Values estimated by a neural network for possibly hypothetical materials (not first-principles results).

Calculations on SrGeSc2O6 (Cm, monoclinic) with ML-r2SCAN yield a hole–LO-phonon Fröhlich coupling α_h of 5.3.

With ML-r2SCAN, we obtain for Ho3Mg2Sc3Bi4Te17 (Pnma) a hole–LO-phonon Fröhlich coupling α_h of 0.89.